ML-DFT-r2SCAN gives amorphous Hf51Al38Ta11 oxide (remark: a learned potential made the glass) an ε(0) of 15.

ML-HSE06 + spin-orbit coupling gives the In<sub>0.875</sub>Al<sub>0.0625</sub>Ga<sub>0.0625</sub>P/In<sub>0.3125</sub>Al<sub>0.125</sub>Ga<sub>0.5625</sub>As<sub>0.5</sub>Sb<sub>0.5</sub> heterojunction, (001) orientation, at the in-plane lattice constant of AlAs<sub>0.25</sub>Sb<sub>0.75</sub> (remark: this method failed a lab check) a valence band offset ΔE<sub>v</sub> (positive if lower in In<sub>0.3125</sub>Al<sub>0.125</sub>Ga<sub>0.5625</sub>As<sub>0.5</sub>Sb<sub>0.5</sub>) of -0.6 eV.

ML-r²SCAN+rVV10 with HSE06 band edges predicts that Pb(111) on NaCl(001) (rock salt structure) has an electron injection barrier of 2.8 eV.

ML-DFT-HSE06 predicts that a (11-20) slab of HgNa<sub>6</sub>Se<sub>4</sub> (P6<sub>3</sub>mc, No. 186) (from the bulk band edges) has an ionization potential (IP) of 4.3 eV.

ML-r²SCAN+rVV10 gives 1L-WS<sub>2</sub>/Cu(110) an unrelaxed work of separation W<sub>sep</sub> of 1.0 J m⁻².

ML-r²SCAN+U+rVV10 predicts that a (1-10) slab of Si<sub>2</sub>HgMo<sub>2</sub>S<sub>7</sub>O<sub>4</sub> (P-1, No. 2) has an ionization potential (IP) of 6.3 eV.

ML-DFT-HSE06 predicts that a Mg-for-Sc substitution in In<sub>2</sub>Sc<sub>4</sub>O<sub>9</sub> (P-3c1, No. 165) (remark: further charges may be stable) has an acceptor ionization energy (-1/0) of 0.6 eV.

ML-r²SCAN with HSE06 band edges gives a F-for-K substitution in Bi<sub>8</sub>K<sub>2</sub>Se<sub>13</sub> (C2/m, No. 12) (remark: further charges may be stable) a (0/+1) level relative to the valence band maximum of 0.5 eV.

ML-r²SCAN+U+rVV10 predicts that ScV6Zn5CrO20 (Cm) has a hole effective mass of 7 m_0.

ML-DFT-r2SCAN gives NdGa<sub>3</sub>Al<sub>4</sub>O<sub>12</sub> (R32, No. 155) a κ<sub>L</sub> (avg., isotopically pure, 300 K, r2SCAN-BTE) of 9 W/(m·K).

ML-r²SCAN+rVV10 gives Zn<sub>0.08</sub>Sb<sub>0.39</sub>Se<sub>0.53</sub> glass (remark: a learned potential made the glass) a modulus of elasticity in tension of 22 GPa.

ML-DFT-r2SCAN predicts that GaIn<sub>2</sub>Zn<sub>3</sub>LaN<sub>6</sub> (R-3m, No. 166) (temperature: 300) has a κ<sub>L</sub> (avg., isotopically pure, 300 K, r2SCAN-BTE) of 6 W/(m·K).